Machine-learning estimates for materials that may not exist (not calculations):

ML-DFT (r2SCAN) run on zirconium rhodium carbide ZrRh3C in Pm-3m, cubic (remark: without LO-TO splitting) finished: highest optical phonon frequency at Γ = 413 cm-1
ML-DFT (r2SCAN) run on barium lanthanum zirconium oxide BaLa2ZrO6 in R3, rhombohedral (remark: without LO-TO splitting) finished: highest optical phonon frequency at Γ = 619 cm-1